Estimates, from a fitted model

For each compound: ML-estimated band gap [eV]; ML-estimated incompressibility [gigapascals]; ML-estimated elastic modulus [GPa]
Co0.34Ni0.66TiO3: 2.27 183 209
Al0.72In0.28P: 2.39 82 110
Zn2W3O8: 1.81 180 202
Tl6GeSi2S9: 2.25 21.1 23.0
K2Tb2P2Se9: 2.14 24.0 30.3
Ba2Fe1.84Ga0.16Ti4O13: 2.33 127 157
SrMgSiS4: 4.10 44.6 59
Y2HgS4: 1.96 73 62
NaSmP1.6As0.4S6: 2.44 34.4 43.2
Mg3V3SbO13: 2.99 93 122
NaKF2 (Cmcm): 10.44 37.7 54
CsCa0.96Tm0.04Br3 (#221): 6.59 19.0 25.3
Rb2In2TeS3: 2.65 23.6 29.5
Sn2BiSe2I3: 1.28 23.4 26.1
Cs2.85Rb0.15Nb9Te4O32: 3.33 75 106
NaGd2Cu3S2O4: 1.77 86 107